Estimates, from a fitted model

Table. ML-estimated elastic constant C12 [GPa].
N₀.₉₉₇₅B₀.₀₀₂₅, 1.7
CeNiO (cerium nickel oxide), 68
Zr₀.₂Ho₁.₈In intermetallic, 42
Mn₁.₅Sn₂.₅ intermetallic, 34
Ga₀.₈In₀.₂Sb (gallium indium antimonide), 38
O0.9975Cl0.0025, 5.1
FeCuPd₂ intermetallic, 140
Cr₂I₉H₃, 11